# Values estimated by a neural network

- tetragonal ScTiSbO6 (space group P42nm): ML-r²SCAN effective mass of holes 1.83 m0
- monoclinic CsSi3SnICl8 (space group P21/m): ML-r²SCAN+rVV10 effective mass of holes 2.54 m0
- monoclinic CsBiP2Se7 (space group C2): ML-r²SCAN+rVV10 effective mass of holes 1.80 m0
- KTl2YF6 (space group Fm-3m): ML-r²SCAN+U effective mass of holes 3.17 m0
- RaV3O7N (space group Cm): ML-r²SCAN effective mass of holes 5.3 m0
- tetragonal ZnRuSnO6 (space group P42nm): ML-r²SCAN effective mass of holes 3.6 m0
- orthorhombic TaAsPCl13 (space group Cmc21): ML-r²SCAN+rVV10 effective mass of holes 8.0 m0
- monoclinic CsK7RbTi4HF26 (space group P21/c): ML-r²SCAN effective mass of holes 48 m0
- trigonal Li2CaTiO4 (space group P3121): ML-r²SCAN effective mass of holes 6.5 m0
- trigonal MgCoMn3O8 (space group P3): ML-r²SCAN+U effective mass of holes 6.3 m0
- Fe23O25 (space group P-1): ML-r²SCAN+U effective mass of holes 22.4 m0
- rhombohedral ZnBe5N4 (space group R3m): ML-r²SCAN effective mass of holes 1.07 m0
- BaSrLa4Te8 (space group Ama2): ML-r²SCAN+rVV10 effective mass of holes 0.85 m0
- trigonal Rb5Be2HgBi2Cl17 (space group P312): ML-r²SCAN+rVV10 effective mass of holes 6.2 m0
- rhombohedral Ra6Ca4H5N5 (space group R-3m): ML-r²SCAN effective mass of holes 3.00 m0
- rhombohedral Cs3BaEu2BiSb2 (space group R-3m): ML-r²SCAN+rVV10 effective mass of holes 19.4 m0
- orthorhombic BiSr2O2(AsO4) (space group Cmcm): ML-r²SCAN effective mass of holes 2.84 m0
- triclinic Co2Sr3P6TeO24 (space group P1): ML-r²SCAN+U effective mass of holes 18.6 m0
- orthorhombic In3Se2S (space group Pnnm): ML-r²SCAN+rVV10 effective mass of holes 0.66 m0
- orthorhombic PdGeSe (space group Pca21): ML-r²SCAN effective mass of holes 0.40 m0
- triclinic C11H10ClNO2S (space group P-1): ML-r²SCAN+rVV10 effective mass of holes 9.3 m0
- monoclinic BaCa6Pd3O12 (space group C2): ML-r²SCAN effective mass of holes 8.5 m0
- triclinic C14H6BiClS2O4 (space group P-1): ML-r²SCAN+rVV10 effective mass of holes 4.9 m0
- trigonal Ba6Ga2O9 (space group P-3c1): ML-r²SCAN effective mass of holes 4.9 m0
- trigonal KLiSnF6 (space group P-31c): ML-r²SCAN effective mass of holes 34 m0
- trigonal RbK2AcV2O8 (space group P-3m1): ML-r²SCAN effective mass of holes 4.8 m0
- orthorhombic Ca23Zr4VO32 (space group Cmmm): ML-r²SCAN effective mass of holes 46 m0
- orthorhombic BeSrOTe (space group Cmcm): ML-r²SCAN+rVV10 effective mass of holes 0.51 m0
- CuMnInSe3 (space group P-4): ML-r²SCAN+rVV10 effective mass of holes 1.27 m0
- rhombohedral NaBiSeS (space group R3m): ML-r²SCAN+rVV10 effective mass of holes 1.14 m0
- orthorhombic YAgSe2 (space group P212121): ML-r²SCAN effective mass of holes 0.62 m0
- rhombohedral FrLuPo2 (space group R-3m): ML-r²SCAN+rVV10 effective mass of holes 0.42 m0